Surrogate-model predictions

Sr-ended SrMoO3(001) covered by Al(111) by ML-predicted r2SCAN+rVV10 (remark: this method has passed no lab check, and failed one on pairs that react) => work of separation 1.03 J/m²
rhombohedral RbTmO2(10-14) on top of trigonal HfSe2(0001) by ML-predicted r2SCAN+rVV10 => work of separation 0.42 J/m²
P42/mnm CrO2(101) on I4122 CdAs2(110) by ML-predicted r2SCAN+rVV10 (remark: this method failed a lab check: work of separation) => work of separation 1.1 J/m²
cubic BN(110) on top of monoclinic LaTaO4(001) by ML-predicted r2SCAN+rVV10 => work of separation 0.73 J/m²
hexagonal C(0001) on top of cubic ZrIr3(111) by ML-predicted r2SCAN+rVV10 => work of separation 0.74 J/m²
F-43m ZnSe(100) on R-3m NaInS2(10-14) by ML-predicted r2SCAN+rVV10 => work of separation 0.73 J/m²
cubic TmAu(110) on top of monoclinic V2O5(001) by ML-predicted r2SCAN+rVV10 (remark: this method failed a lab check: work of separation) => work of separation 2.88 J/m²
cubic LaRh2(100) on top of cubic ScPd3(100) by ML-predicted r2SCAN+rVV10 => work of separation 3.45 J/m²
hexagonal ZrB2(10-11) on top of cubic Al(100) by ML-predicted r2SCAN+rVV10 => work of separation 2.7 J/m²
hexagonal Mg(10-11) on top of TiO2(100) [P4_2/mnm] by ML-predicted r2SCAN+rVV10 (remark: this method failed a lab check: work of separation) => work of separation 1.41 J/m²
cubic Au(110) on top of tetragonal MnGa(001) by ML-predicted r2SCAN+rVV10 => work of separation 3.55 J/m²
tetragonal Ta2Se(001) on top of hexagonal PbI2(0001) [4H polytype] by ML-predicted r2SCAN+rVV10 (remark: this method failed a lab check: work of separation) => work of separation 0.26 J/m²
Pm-3m TaIr3(100) on Pnma PdGe(101) by ML-predicted r2SCAN+rVV10 => work of separation 3.98 J/m²
MoB(110) covered by Cu(111) by ML-predicted r2SCAN+rVV10 (remark: this method has passed no lab check, and failed one on pairs that react) => work of separation 3.48 J/m²
Pnma ZrPtGe(100) on P42/nmc ZrO2(100) by ML-predicted r2SCAN+rVV10 (remark: this method failed a lab check: work of separation) => work of separation 2.71 J/m²
P63/mmc RhTe(10-10) on P63/m Ti3Se4(10-10) by ML-predicted r2SCAN+rVV10 => work of separation 1.19 J/m²
cubic AuZn(110) on top of tetragonal NbP(101) by ML-predicted r2SCAN+rVV10 => work of separation 2.37 J/m²
P63/m Nb3Te4(10-10) on Fm-3m Li3Sb(110) by ML-predicted r2SCAN+rVV10 (remark: this method failed a lab check: work of separation) => work of separation 0.85 J/m²
cubic TmIn3(110) on top of orthorhombic YCrO3(001) by ML-predicted r2SCAN+rVV10 (remark: this method failed a lab check: work of separation) => work of separation 1.84 J/m²
P63/mmc Ru(10-10) on Pm-3m YbHg(110) by ML-predicted r2SCAN+rVV10 => work of separation 3.26 J/m²
tetragonal Mo2N(001) on top of tetragonal Ta3B2(110) by ML-predicted r2SCAN+rVV10 => work of separation 4.44 J/m²
orthorhombic LaRh(010) on top of cubic CeO2(111) by ML-predicted r2SCAN+rVV10 (remark: this method failed a lab check: work of separation) => work of separation 1.55 J/m²
C2/m Ni3Sn4(100) on Pm-3m PrB6(111) by ML-predicted r2SCAN+rVV10 => work of separation 2.13 J/m²
cubic Nb(110) on top of trigonal BaMg2As2(0001) by ML-predicted r2SCAN+rVV10 (remark: this method failed a lab check: work of separation) => work of separation 1.63 J/m²
P-3m1 La2O2S(0001) on I4/mmm Ba2ZrO4(001) by ML-predicted r2SCAN+rVV10 => work of separation 0.65 J/m²
cubic HfW2(100) on top of orthorhombic HfGe2(010) by ML-predicted r2SCAN+rVV10 => work of separation 4.74 J/m²
cubic Au(111) on top of tetragonal RbAgO(101) by ML-predicted r2SCAN+rVV10 (remark: this method failed a lab check: work of separation) => work of separation 0.57 J/m²
cubic Pd(100) on top of cubic YB12(100) by ML-predicted r2SCAN+rVV10 => work of separation 4.22 J/m²
Pm-3n V3Sn(110) on P63/mmc Os(0001) by ML-predicted r2SCAN+rVV10 => work of separation 5.91 J/m²
cubic Lu2O3(100) on top of cubic MgTe2(100) by ML-predicted r2SCAN+rVV10 => work of separation 1.21 J/m²
Pmc21 AlGaN2(010) [wurtzite (10-10)] on P4/mbm RbAlF4(100) by ML-predicted r2SCAN+rVV10 => work of separation 0.89 J/m²
cubic Fe(100) on top of rhombohedral PtCoO2(01-12) by ML-predicted r2SCAN+rVV10 => work of separation 3.23 J/m²